Values estimated by a neural network for real and hypothetical materials

With ML-r2SCAN+U, we obtain for CrF6W (R32) a longitudinal sound speed of 3.59 km/s.
With ML-r2SCAN, we obtain for Hf2Ni6Ti3 (Im-3m) a longitudinal sound speed of 5.27 km/s.
Calculations on Al4CuGa2La (P4/mmm) with ML-r2SCAN yield a longitudinal sound speed of 5.76 km/s.
With ML-r2SCAN, we obtain for CoSe3TeZr (Pca2_1) a longitudinal sound speed of 3.13 km/s.
Calculations on CCaSnTb2 (P4/mmm) with ML-r2SCAN yield a longitudinal sound speed of 4.89 km/s.
Calculations on AgAu3K8 (R-3m) with ML-r2SCAN+rVV10 yield a longitudinal sound speed of 2.18 km/s.
Calculations on CN2Zr6 (P-31m) with ML-r2SCAN yield a longitudinal sound speed of 6.13 km/s.
With ML-r2SCAN, we obtain for AlGe2La2 (Immm) a longitudinal sound speed of 4.53 km/s.
Calculations on Gd5Ni2Sb7Ti10 (Amm2) with ML-r2SCAN+rVV10 yield a longitudinal sound speed of 4.81 km/s.
With ML-r2SCAN+rVV10, we obtain for Ca6FNSi2 (P6_3/mmc) a longitudinal sound speed of 6.56 km/s.
Calculations on AuCo2Zr6 (Immm) with ML-r2SCAN yield a longitudinal sound speed of 4.50 km/s.
Calculations on Sc2Mn2Ge2C (I4/mmm) with ML-r2SCAN yield a longitudinal sound speed of 5.85 km/s.
Calculations on BCu2La6Pt6Sn8 (R3) with ML-r2SCAN yield a longitudinal sound speed of 3.86 km/s.
Calculations on Co2Mo3Pt4 (C2/m) with ML-r2SCAN yield a longitudinal sound speed of 5.26 km/s.
Calculations on Al2C2Nb3Ti (P3m1) with ML-r2SCAN yield a longitudinal sound speed of 7.64 km/s.
Calculations on In5RuTi6 (Cmmm) with ML-r2SCAN yield a longitudinal sound speed of 5.00 km/s.
With ML-r2SCAN+rVV10, we obtain for O8Tl (R-3m) a longitudinal sound speed of 3.04 km/s.
Calculations on AsHeHf4Lu4O14 (Fd-3m) with ML-r2SCAN yield a longitudinal sound speed of 5.40 km/s.
With ML-r2SCAN+rVV10, we obtain for AsSb2Te (R-3m) a longitudinal sound speed of 3.48 km/s.
With ML-r2SCAN, we obtain for AlNi3WZn4Zr (P2_1) a longitudinal sound speed of 5.27 km/s.
With ML-r2SCAN, we obtain for As2O8SnSr (C2/m) a longitudinal sound speed of 4.95 km/s.
Calculations on Rb3GdV2O8 (P-3m1) with ML-r2SCAN yield a longitudinal sound speed of 4.21 km/s.
Calculations on MnPt5 (Cmmm) with ML-r2SCAN yield a longitudinal sound speed of 4.33 km/s.
With ML-r2SCAN, we obtain for Al6Ga4Fe10Pd (P4/mmm) a longitudinal sound speed of 5.55 km/s.